Output of a DFT surrogate for possibly hypothetical materials (not calculations)

We ran ML-r2SCAN+rVV10 on NbS₂ICl (P-1) and found that its energy of formation is -0.99 eV per atom.